{"compound": "yttrium-carbon glass (35 at.% Y and 65 at.% C)", "method": "ML-r2SCAN", "remark": "a learned potential made the glass; the modulus is about 15% above a fully relaxed glass's", "elastic modulus [GPa]": 93}
{"compound": "aluminum-carbon-nitrogen glass (3 at.% Al, 95 at.% C and 2 at.% N, ρ = 3.057 g/cm³)", "method": "ML-r²SCAN+rVV10", "remark": "a learned potential made the glass", "elastic modulus [GPa]": 647}
{"compound": "amorphous Nb38Ge24Te21Y17 oxide", "method": "ML-r²SCAN+rVV10", "remark": "a learned potential made the glass", "elastic modulus [GPa]": 68}
{"compound": "amorphous Si34Hf34Ti32 oxynitride with 13% N", "method": "ML-r²SCAN+rVV10", "remark": "a learned potential made the glass", "elastic modulus [GPa]": 117}
{"compound": "amorphous Fe71Al29 oxynitride with 28% N", "method": "ML-r²SCAN+rVV10", "remark": "a learned potential made the glass", "elastic modulus [GPa]": 127}
{"compound": "amorphous Al53Hf31Mg16 oxide", "method": "ML-r²SCAN+rVV10", "remark": "a learned potential made the glass", "elastic modulus [GPa]": 148}
{"compound": "amorphous Ba50Sr50 oxide", "method": "ML-r²SCAN+rVV10", "remark": "a learned potential made the glass", "elastic modulus [GPa]": 40.9}
{"compound": "Si-W-Ge-Ti-O glass (cation ratio Si:W:Ge:Ti = 54:25:14:7)", "method": "ML-r²SCAN+rVV10", "remark": "a learned potential made the glass", "elastic modulus [GPa]": 47.6}
{"compound": "amorphous Ta58Zr37Si5 oxide", "method": "ML-r²SCAN+rVV10", "remark": "a learned potential made the glass", "elastic modulus [GPa]": 103}
{"compound": "amorphous Si53Mg24La23 oxynitride with 48% N", "method": "ML-r²SCAN+rVV10", "remark": "a learned potential made the glass", "elastic modulus [GPa]": 121}
{"compound": "amorphous silicon boron oxynitride (B/(Si+B) = 0.1, N/(N+O) = 0.5)", "method": "ML-r²SCAN+rVV10", "remark": "a learned potential made the glass", "elastic modulus [GPa]": 152}
{"compound": "Si/Al-doped MgO glass (8 cation % Si and 8 cation % Al)", "method": "ML-r²SCAN+rVV10", "remark": "a learned potential made the glass", "elastic modulus [GPa]": 125}
{"compound": "amorphous Hf55H14N13C18 at 2.322 g/cm³", "method": "ML-r²SCAN+rVV10", "remark": "a learned potential made the glass", "elastic modulus [GPa]": 172}
{"compound": "tellurium-sulfur glass (94 at.% Te and 6 at.% S)", "method": "ML-r²SCAN+rVV10", "remark": "a learned potential made the glass", "elastic modulus [GPa]": 18.9}
{"compound": "amorphous Al89Lu11 oxynitride with 42% N", "method": "ML-r²SCAN+rVV10", "remark": "a learned potential made the glass", "elastic modulus [GPa]": 179}
{"compound": "Si18.3Al15.3Y3.4B1.1O52.5N9.3 glass", "method": "ML-r²SCAN+rVV10", "remark": "a learned potential made the glass", "elastic modulus [GPa]": 115}
{"compound": "Si24.4Al13Zr3.3O28.5N30.9 glass", "method": "ML-r²SCAN+rVV10", "remark": "a learned potential made the glass", "elastic modulus [GPa]": 174}
{"compound": "Al15.5Si14.7Hf11.7O22.1N36 glass", "method": "ML-r²SCAN+rVV10", "remark": "a learned potential made the glass", "elastic modulus [GPa]": 180}
{"compound": "Zr-In-Mg-K-O glass (cation ratio Zr:In:Mg:K = 59:20:14:7)", "method": "ML-r²SCAN+rVV10", "remark": "a learned potential made the glass", "elastic modulus [GPa]": 120}
{"compound": "amorphous Sn74Al16In10 oxide", "method": "ML-r²SCAN+rVV10", "remark": "a learned potential made the glass", "elastic modulus [GPa]": 133}
{"compound": "amorphous Co65Ta19B16", "method": "ML-r2SCAN", "remark": "a learned potential made the glass; the modulus is about 15% above a fully relaxed glass's", "elastic modulus [GPa]": 188}
{"compound": "Zr-Zn-Ga-O glass (cation ratio Zr:Zn:Ga = 63:32:5)", "method": "ML-r²SCAN+rVV10", "remark": "a learned potential made the glass", "elastic modulus [GPa]": 125}
{"compound": "non-crystalline molybdenum-iron (84 at.% Mo and 16 at.% Fe)", "method": "ML-r2SCAN", "remark": "a learned potential made the glass; the modulus is about 15% above a fully relaxed glass's", "elastic modulus [GPa]": 162}
{"compound": "Hf31Zr4.2O53.1N11.7 glass", "method": "ML-r²SCAN+rVV10", "remark": "a learned potential made the glass", "elastic modulus [GPa]": 157}